Surrogate-model predictions

Compound & Theory & Interface separation energy [J m-2] \\
\hline
hexagonal close-packed Lu(10-11) on top of body-centered cubic Nb(110) & estimated r²SCAN+rVV10 & 3.2 \\
tetragonal TiAl(001) on top of β-Ta$_2$N(11-2-1) & estimated r²SCAN+rVV10 & 5 \\